Estimates, from a fitted model

Columns: ML-estimated heat of formation [eV/atom]; ML-estimated rigidity modulus [gigapascals]; ML-estimated linear coefficient of thermal expansion [10⁻⁶/K]; ML-estimated nanoindentation hardness [gigapascals]; ML-estimated θ_D [K]
Si2BClO5: -2.81, 34.9, 11.8, 6.9, 493
P2Te3: 0.04, 17.2, 18.1, 1.80, 176
terbium sulfide (TbS3): -1.56, 31.6, 12.5, 3.16, 270
intermetallic Gd2Pt7: -0.82, 74, 9.5, 3.39, 243
copper lithium selenide (Cu0.9Li0.9Se): -0.79, 28.6, 21.5, 1.49, 296
orthorhombic ZnH6SO7 (Pbca): -1.32, 16.5, 21.4, 1.50, 384
europium hydride (EuH3): -0.55, 29.1, 19.7, 3.64, 334
MgH4O2F2: -1.97, 23.8, 21.9, 1.70, 499
tin chloride (SnCl4): -1.07, 4.60, 28.6, 0.56, 135
platinum bromide (PtBr2): -0.32, 8.7, 24.2, 0.95, 123
potassium beryllium gallium chloride (K2BeGa2Cl10): -1.74, 6.4, 29.5, 0.95, 179
Li2NiH4: -0.30, 27.5, 24.3, 3.11, 529
intermetallic Mn4Nb3: -0.15, 85, 11.8, 8.7, 399
Ce(CsO)3: -2.27, 11.3, 20.5, 1.96, 163
Bi6Pd4S13: -0.39, 17.5, 12.1, 1.48, 190
Cs7Bi2Pd3Br7Cl18: -1.31, 6.1, 39.1, 0.83, 126
Cd2Sn: -0.01, 16.3, 21.5, 1.13, 176
Al2TeO6: -2.48, 149, 5.3, 16.2, 808
zinc ruthenium oxide (Zn6RuO8): -1.62, 49.7, 8.8, 7.3, 415
intermetallic Sn7Pt3: -0.48, 32.4, 13.3, 4.29, 211
NaYNCl3O9: -0.84, 12.6, 34.2, 1.36, 263
EuOF: -3.81, 56, 12.2, 6.5, 358
PRh3 (I-4): -0.55, 75, 10.2, 6.2, 329
lanthanum oxide (LaO2): -3.27, 61, 13.3, 6.3, 412
cerium phosphide (Ce2P): -1.13, 35.1, 12.2, 3.19, 242
Tm6AlTePO16: -3.37, 67, 7.8, 8.8, 426
Na3Er2Cl9: -2.38, 9.3, 26.3, 0.76, 199
intermetallic Ce0.4Ho0.6: -0.06, 17.5, 9.0, 0.498, 145
Li2H2SN5: -0.17, 9.0, 30.1, 1.28, 330
BiIF6: -1.79, 10.1, 26.5, 1.59, 169
Sn3S: -0.28, 17.6, 17.3, 0.88, 185
Sr(HSO3)2: -1.75, 15.1, 24.1, 2.10, 314